Properties predicted by machine learning.

## V<sub>3</sub>Cr/HfO<sub>2</sub>
ML-r2SCAN meta-GGA results
remark: a learned potential made the glass
work of separation W<sub>sep</sub> without relaxation: 3.4 J m⁻²

## C24H24CoN6O4 [P-1], interstitial H, in the growth that favours it most
ML-r2SCAN with HSE06 band edges results
remark: further charges may be stable
formation energy with the Fermi level at midgap: 1.4 eV

## CaTi<sub>2</sub>VN<sub>4</sub> [P2/c]
ML-r2SCAN meta-GGA results
modulus of rigidity (G): 164 GPa

## Sr<sub>2</sub>FeRuO<sub>6</sub> [Fm-3m], at T = 300 K
ML-r2SCAN meta-GGA results
monoisotopic lattice thermal conductivity: 5 W/(m·K)